Rough figures, taken from calculations and perturbed at random

{"compound": "gallium monoarsenide (GaAs)", "system": "defect pair of a Ga-on-As antisite and a substitutional Te impurity at the As site", "method": "approximate HSE06", "association energy for Ga_As′ + Te_As• → (Ga_As-Te_As)× (energy cost of separating the pair) [eV]": 0.49}
{"compound": "rutile titanium(IV) oxide", "system": "defect pair of a substitutional Ga impurity at the Ti site and a substitutional Nb impurity at the Ti site", "method": "approximate HSE06", "remark": "sensitive to the host's soft mode", "association energy for Ga_Ti′ + Nb_Ti× → (Ga_Ti-Nb_Ti)′ (energy cost of separating the pair) [eV]": -0.29}
{"compound": "baddeleyite (zirconium oxide)", "system": "defect pair of a substitutional Al impurity at the Zr site and a substitutional F impurity at the O site", "method": "approximate HSE06", "association energy for Al_Zr′ + F_O• → (Al_Zr-F_O)× (energy cost of separating the pair) [eV]": 0.68}
{"compound": "HfZrO4", "space_group": "Pc", "system": "La on Zr's site next to Si on Hf's site, an ordered alloy", "method": "approximate HSE06", "remark": "the host may rearrange around La_Zr–Si_Hf(+2); the host may rearrange around La_Zr(+2)", "association energy for Fermi level at the host's own trapped hole's level (energy cost of separating the pair) [eV]": 0.78}
{"compound": "zinc-blende ZnS", "system": "defect pair of a substitutional Ag impurity at the Zn site and a S vacancy defect", "method": "approximate HSE06", "association energy for Fermi level in the middle of the gap (energy cost of separating the pair) [eV]": 1.13}
{"compound": "diamond cubic Si", "space_group": "Fd-3m", "system": "Pt on Si's site next to Sn on Si's site", "method": "approximate HSE06", "(0/-1) acceptor level above the valence band [eV]": 0.72}
{"compound": "2H-tungsten(IV) sulfide", "space_group": "P6₃/mmc", "system": "defect pair of a substitutional O impurity at the S site and a S vacancy defect", "method": "approximate HSE06", "association energy for O_S× + Vac_S′ → (O_S-Vac_S)′ (energy cost of separating the pair) [eV]": 0.27}
{"compound": "HfO2", "space_group": "Pca21", "system": "Y on Hf's site next to a vacancy of O", "method": "approximate HSE06", "association energy for Y_Hf′ + Vac_O•• → (Y_Hf-Vac_O)• (energy cost of separating the pair) [eV]": 1.02}
{"compound": "cubic Y2O3", "space_group": "Ia-3", "system": "interstitial H next to interstitial H", "method": "approximate HSE06", "(0/-2) transition level below the conduction band [eV]": 2.04}
{"compound": "bixbyite indium sesquioxide", "system": "Vac_In-mediated Fe_In diffusion, charge state -3, unpaired electrons: 5", "method": "approximate r²SCAN", "migration energy (Em) for three-dimensional transport [eV]": 1.63}
{"compound": "aluminium nitride (AlN)", "system": "defect pair of a substitutional C impurity at the N site and a substitutional Mg impurity at the Al site", "method": "approximate HSE06", "remark": "C_N–Mg_Al(+4) can rearrange into a lower defect; C_N–Mg_Al(+4) may not be converged", "(+4/0) transition level above the valence band [eV]": 0.38}
{"compound": "diamond-cubic carbon", "system": "In hopping between interstitial positions, charge state +1", "method": "approximate r²SCAN", "remark": "In r2SCAN a form with the displaced host atom further from the guest, or the host further rearranged, lies up to 0.6 eV below the lowest compact form; At the highest saddle the closed shell isn't the lowest electronic state; If the spin changes on the way, to 2 unpaired electrons, the barrier in r2SCAN could be as low as 4.68 eV; If the spin changes on the way, to 2 unpaired electrons, the barrier in HSE06 could be as low as 4.81 eV", "migration energy (Em) for three-dimensional transport [eV]": 4.53}
{"compound": "rhombohedral lanthanum aluminum oxide", "system": "defect pair of a substitutional Ca impurity at the La site and a substitutional N impurity at the O site", "method": "approximate HSE06", "remark": "the host may rearrange around Ca_La–N_O(+1)", "(+1/-1) transition level above the valence band [eV]": 1.46}
{"compound": "hafnium(IV) silicate (HfSiO₄)", "space_group": "I4₁/amd", "system": "defect pair of a substitutional F impurity at the O site and a substitutional Y impurity at the Hf site", "method": "approximate HSE06", "association energy for neutral pair from neutral constituents (energy cost of separating the pair) [eV]": 6.64}
{"compound": "zinc-blende InP", "space_group": "F-43m", "system": "S on P's site next to Sn on In's site", "method": "approximate HSE06", "(+2/0) transition level below the conduction band [eV]": 0.89}
{"compound": "GaN", "space_group": "P63mc", "system": "Zr migration by the interstitial mechanism, wurtzite, charge +2", "method": "approximate r²SCAN", "migration barrier in the (0 0 1) plane [eV]": 2.23}